# Properties predicted by machine learning

orthorhombic Sn4Ir3O10 [Cmce, No. 64], neutral O monovacancy (VO), O-rich limit by ML-r2SCAN -> formation energy 2.81 eV
Sn4Te9As4Cl3 [Pnma], neutral Sn vacancy, Sn-rich by ML-r2SCAN+rVV10 -> formation energy 0.85 eV
rhombohedral Mo6O3N [R3, No. 146], neutral Mo monovacancy (VMo), Mo-rich limit by ML-r2SCAN -> formation energy 0.72 eV
PrTh4N5 [I4/m], neutral N vacancy, N-rich by ML-r2SCAN -> formation energy 4.22 eV
monoclinic CsZr10O4N8 [P2/m, No. 10], neutral O monovacancy (VO), O-rich limit by ML-r2SCAN -> formation energy 5.60 eV
trigonal TaWMn4 [P-3m1, No. 164], neutral Mn monovacancy (VMn), Mn-rich limit by ML-r2SCAN -> formation energy 2.27 eV
orthorhombic LiGe2N3 [Cmc21, No. 36], neutral N monovacancy (VN), N-rich limit by ML-r2SCAN -> formation energy 2.67 eV
monoclinic Au2SiS3 [P21/c, No. 14], neutral Au monovacancy (VAu), Au-rich limit by ML-r2SCAN+rVV10 -> formation energy 0.94 eV
Ba2ZrO4 [I4/mmm], neutral O vacancy, O-rich by ML-PBE0 -> formation energy 6.46 eV
tetragonal RaO2 [I4/mmm, No. 139], neutral O monovacancy (VO), O-rich limit by ML-r2SCAN -> formation energy 0.79 eV
orthorhombic BDy7O12 [I212121, No. 24], neutral O monovacancy (VO), O-rich limit by ML-r2SCAN -> formation energy 6.65 eV
NaYbO2 [P41212], neutral O vacancy, O-rich by ML-r2SCAN+U -> formation energy 5.77 eV
cubic BaSrBiZnO6 [F-43m, No. 216], neutral O monovacancy (VO), O-rich limit by ML-r2SCAN -> formation energy -0.44 eV
NaAlH3BP2O10 [C2/c], neutral O vacancy, O-rich by ML-HSE06 -> formation energy 4.23 eV
tetragonal ZnAl2GeN4 [I-42m, No. 121], neutral N monovacancy (VN), N-rich limit by ML-r2SCAN -> formation energy 4.76 eV
In7ScP8 [F-43m], neutral In vacancy, In-rich by ML-r2SCAN -> formation energy 4.52 eV
cubic Sc3GaN [Pm-3m, No. 221], neutral Sc monovacancy (VSc), Sc-rich limit by ML-r2SCAN -> formation energy 2.04 eV
tetragonal Mg12Zn3NbTe16 [I-42m, No. 121], neutral Nb monovacancy (VNb), Nb-rich limit by ML-r2SCAN+rVV10 -> formation energy 0.32 eV
tetragonal lutetium tantalate (LuTaO4) [I41/a, No. 88], neutral Ta monovacancy (VTa), Ta-rich limit by ML-r2SCAN -> formation energy 15.51 eV
tetragonal AcZnTe [P4/nmm, No. 129], neutral Te monovacancy (VTe), Te-rich limit by ML-r2SCAN -> formation energy 3.65 eV
LaLi3Si2 [P6/mmm], neutral La vacancy, La-rich by ML-r2SCAN -> formation energy 3.80 eV
tetragonal SrNi2P2 [I4/mmm, No. 139], neutral Ni monovacancy (VNi), Ni-rich limit by ML-r2SCAN -> formation energy 1.06 eV
In3Al2N5 [C2], neutral Al vacancy, Al-rich by ML-r2SCAN -> formation energy 8.94 eV
Ba2ZnB3SbO10 [P-31m], neutral O vacancy, O-rich by ML-r2SCAN -> formation energy 4.13 eV